Please note that all values here are machine-learned estimates of the indicated method's results, not actual calculations or measurements. Some random noise has been added.

Method: ML-predicted r2SCAN; property: segregation energy (final minus initial energy as the dopant leaves the semiconductor interior for the best interface site); structure: the chromium interstitial located at the Si(111)/Mg boundary (remark: an idealized interface); value: -0.65 eV.
Using ML-predicted r2SCAN, we find that the film-substrate work of separation (including relaxation, with the impurity remaining on the surface where it is more stable) for Cu(111) in contact with Ta₃N₅(011) (pseudobrookite structure) across an interface containing chlorine at an areal density of 5.3 nm^-2 (remark: not checked against measurements) is 0.51 J m⁻².
In ML-predicted HSE06, the binding energy (neutral pair from neutral constituents, positive = bound) associated with a Sc_i-Ni_i pair in C-type Y2O3 is about 0.89 eV.
Entry for Ga(010)/AlF₃(10-10) (rhombohedral trifluoride structure) with 0.42 ML of fluorine between film and substrate (remark: this method failed a lab check: a work of adhesion's change between two substrates): ML-predicted r²SCAN+rVV10 work of separation (relaxed separated slabs minus the joined interface, per unit area, with the impurity on its preferred side) = 0.2 J m⁻².
The entry for the Ag(111)/YF₃(001) (β-YF3 structure) boundary decorated with 0.58 ML of chlorine (remark: not checked against measurements) records the ML-predicted r2SCAN relaxed interfacial work of separation as 0.5 J m⁻².
For interstitial scandium located at the Si(111)/Nb₃Ir (relaxed from COD 4124664) boundary (remark: an idealized interface), ML-predicted r2SCAN gives the solute segregation energy (energy with the dopant at its preferred interface site less that with it in the semiconductor) as about -3.1 eV.
We report the ML-predicted r²SCAN+rVV10 work of separation for the TiN(001)/HfO₂(111) (baddeleyite structure) stack with 8.2 atoms of nitrogen per square nanometre between the layers (remark: this method failed a lab check: a work of adhesion's change between two substrates) as 0.6 J m⁻².
For the interface segregation energy (lowest-energy interface site minus semiconductor bulk site) for a single boron atom replacing Si at the Si(110) face beneath a layer of Re (hcp) (remark: an idealized interface), the ML-predicted r2SCAN value is about -1.08 eV.
At the ML-predicted HSE06 level, the association energy for neutral defects (energy cost of separating the pair) for Cr on Ge's site next to Re on Ge's site in diamond-cubic Ge (Fd-3m) is 1.69 eV.
For the complex formed by a hafnium interstitial and a nitrogen interstitial (Hf_i–N_i) in cubic C (Fd-3m), we find the ML-predicted HSE06 complex binding energy (neutral defects, positive = bound) to be 5.3 eV.
The binding energy Eb (positive = bound) for neutral defects obtained with ML-predicted HSE06 for the calcium–molybdenum complex (Ca(Ga)–Mo(i)) in CuAu-I ordered As2GaIn (modeled as an ordered alloy) is 1.0 eV.
Within the ML-predicted HSE06 approximation, the total binding energy for a vacancy decorated with three Al and one Te on adjacent substitutional sites in Si (remark: all defects neutral) takes the value 6.15 eV.
